ML-HSE gives monoclinic WHfCaO6 (Pc, monoclinic) a predicted E_g (direct) of 4.48 eV.

ML-r2SCAN+rVV10 and r2SCAN gives tetragonal ordered Mg0.2Cd0.8S (I-4, tetragonal) a max. e31,f (clamped film) of 0.36 C m⁻².

ML-r2SCAN+rVV10 predicts that YNi2 (111) on top of NbC (100) has a work function of YNi2 minus that of NbC of -0.06 eV.

ML-r²SCAN predicts that tetragonal AuPtTi (I4mm, tetragonal) has a L* of 75.4.

ML-HSE06 + spin-orbit coupling predicts that AlAs0.375Sb0.625/In0.4375Al0.3125Ga0.25As on GaAs(110) has a predicted bandgap of In0.4375Al0.3125Ga0.25As of 1.24 eV.

ML-r²SCAN gives Zr3Al24V3CuGe (P4/mmm) a density of states at the Fermi level with spin-orbit coupling of 0.340 per eV per atom.

ML-r²SCAN gives orthorhombic ScHfB2 (Amm2, orthorhombic) a v_F,rms of 4.39 ×10⁵ m/s.

ML-r²SCAN gives orthorhombic Ni2Ca2Ge (Cmcm, orthorhombic) an elastic stiffness constant C33 of 101 GPa.